Estimates, from a fitted model

ML-estimated phonon thermal conductivity [W/(m K)]
Sr0.2Ca0.8Cd2Sb2, 0.98
Sr₂SiSe₂O₂, 1.46
Rb2ZnGeTe4, 0.60
intermetallic HfCo₀.₇₈Ir₀.₂₂Bi, 5.2
intermetallic ZrGaRu₂, 9.0
Ba₀.₉₂Sb₁₂.₀₄Fe₃.₈₈Ru₀.₁₂, 1.84
intermetallic ZrAuIn, 9.0
K₂ErBr₆ (potassium erbium bromide), 0.412
Li₃SmSb₂ (lithium samarium antimonide), 2.46
FeCo₀.₀₆Ni₁.₉₄Te₂ (iron cobalt nickel telluride), 2.90
Zn0.0005Cd0.0095Bi2Te3, 1.04
MnRbS2, 1.72
SiNiP₂, 18.1
AgDyS₂ (silver dysprosium sulfide), 1.19
CrP0.9Sb0.1, 9.9
Sr₂GeSe₂O₂, 1.48